In7Pb3O2 (space group Cmmm, no. 65), (010) surface by ML-DFT (r2SCAN) => work function φ 3.95 eV
glassy Ta–Si–O (19.3 at.% Ta, 10.8 at.% Si and 69.9 at.% O) by ML-r2SCAN with HSE06's shift (remark: a learned potential made the glass; this method failed a lab check) => estimated Tauc band gap 4.94 eV
RuP3 (space group P-1, no. 2), (010) surface, from the bulk band edges by ML-hybrid DFT (HSE06) => ionization potential (IP) 5.85 eV
LaAl (space group P4/mmm, no. 123) by ML-DFT (r2SCAN) => estimated bandgap 0.00 eV
Ba2SnN2 (space group Cmce, no. 64) by ML-DFT (r2SCAN) => elastic shear modulus 23.3 GPa
RbLi2PO4 (space group Pna21, no. 33) by ML-DFT (r2SCAN) => elastic shear modulus 28.6 GPa
Sr3YbRhO6 (space group R-3c, no. 167), strontium interstitial migration, ion charge: 2, path: the easiest by ML-HSE06 on a learned potential's paths => migration barrier E_m 0.33 eV
Al4Ge2B3O14 (space group Pmn21, no. 31) by ML-DFT (r2SCAN) => E_f -2.64 eV per atom